Approximate values from a learned model for known or invented materials

crystal	space group	system	theory	surface energy [J m-2]
SiMo2	P-3m1	(12-31) facet	ML-DFT (r2SCAN)	2.5
NaK5O2Se	P4/mmm	(101) facet	ML-r2SCAN+rVV10	0.3
ZrCuAuAl	P-6m2	(11-20) surface	ML-r2SCAN+rVV10	2.0
Tc4V3Ti2	P-3m1	(0001) facet	ML-DFT (r2SCAN)	3.2
SnC6Y2H18Cl4	P21/c	(10-2) surface	ML-r2SCAN+rVV10	0.2
Zr3B2N2	R3m	(20-25) surface	ML-DFT (r2SCAN)	2.3
AuAgO2H2	P1	(001) facet	ML-DFT (r2SCAN)	0.3
Mg3FeNbTi	R-3m	(02-21) facet	ML-DFT (r2SCAN)	1.3
Al3Cu2CsO6	Cm	(20-1) facet	ML-DFT (r2SCAN)	0.9
PdIr	Cmcm	(001) facet	ML-RPBE	1.6
YCu	Pnma	(100) surface	ML-DFT (r2SCAN)	1.3
RhBaAs2	Cmcm	(113) facet	ML-optB88-vdW	0.8
Ga2WHf2	P4/mbm	(201) facet	ML-DFT (r2SCAN)	2.2
MgAgNaSiO4	Pc	(010) facet	ML-DFT (r2SCAN)	0.8
Mo10Rb3N15	Amm2	(001) facet	ML-DFT (r2SCAN)	0.4
Sn5Sb3	P63/mcm	(0001) surface	ML-r2SCAN+rVV10	0.4
NiScLaP2	P-3m1	(0001) facet	ML-DFT (LDA)	1.7
CoSi26C27	F-43m	(100) surface	ML-DFT (r2SCAN)	3.4
Cs3S14	C2/m	(001) surface	ML-r2SCAN+rVV10	0.2
Mn2SrAs2	I4/mmm	(101) facet	ML-DFT (r2SCAN)	0.8
Zr4YN4	Cm	(010) facet	ML-DFT (r2SCAN)	1.7
Cr4MnZnSe8	F-43m	(331) facet	ML-DFT (r2SCAN)	0.8
RuMo4Sb3	I4/mcm	(103) facet	ML-DFT (r2SCAN)	0.8
In2AgLiTe4	I-4	(100) facet	ML-r2SCAN+rVV10	0.5